Estimates, from a fitted model

# ML-estimated transverse sound velocity [km s⁻¹]; ML-estimated polycrystalline shear modulus [gigapascals]; ML-estimated polycrystalline bulk modulus [gigapascals]; ML-estimated thermal conductivity [W m⁻¹ K⁻¹]; ML-estimated mean atomic volume [Å³]
Ti2AlC0.18N0.82: 5.3, 118, 168, 26, 13.10
Pd3 Ru1: 2.63, 82, 215, 63, 14.37
Fe3 Ge3 In2: 2.51, 49.9, 103, 3.3, 16.02
C1 Cr2 La1: 2.86, 55, 117, 5.5, 15.38
Ag7 O17 P5 Sr1: 1.93, 20.7, 74, 0.9, 13.14
I3 K1 Tl2: 1.11, 6.7, 14.1, 0.34, 40.5
Co2 Nb1 Yb3: 1.64, 23.2, 61, 3.4, 21.8
Mg2.99Y0.01As2: 2.81, 26.3, 52, 3.7, 23.1
cubic ZrC0.84O0.16 (Fm-3m, #225): 4.97, 163, 219, 30, 12.94
EuTaO4 (europium orthotantalate): 2.95, 75, 170, 4.5, 12.57
H2 Mn3 Na2 O10 Ti2: 3.62, 52, 99, 2.3, 10.40
Ag1 Lu1 S2: 1.89, 24.5, 66, 1.2, 21.7
Os1 Sb1 Y1: 2.39, 58, 130, 9, 21.4
Zr3ScON: 3.72, 84, 160, 10, 15.61
Li0.8Ag0.2Cl: 2.01, 11.7, 30.5, 1.0, 19.09
Ge1 Ir1 La1: 1.66, 27.9, 119, 4.0, 22.0
Ge0.87Mn0.05Sb0.08Te0.25Se0.75: 1.76, 16.2, 34.8, 0.74, 25.6
Zn2Si0.79Sn0.2Sb0.0075As0.0025: 2.80, 41.6, 73, 9, 17.73
Sr5N12O19: 2.12, 13.3, 34.0, 2.0, 13.66
Ca0.6Sr0.4MgGe: 3.29, 38.1, 48.5, 2.1, 24.2
Cu2 O4 Sn1: 2.93, 55, 123, 5.8, 11.11
As3 Mn4 Rb1: 2.08, 21.5, 35.4, 3.7, 22.4
Mg2Si0.5925Sn0.1975Ge0.2Sb0.01: 4.07, 43.9, 52, 3.0, 22.2
Rb3NbS3.6Te0.4: 1.60, 8.3, 18.3, 0.71, 32.7